Surrogate-model predictions

- diamond cubic Si (space group Fd-3m), interstitial Cr next to interstitial Mn: ML-predicted HSE06 E_bind (isolated defects minus complex) for Fermi energy at the valence band edge -0.06 eV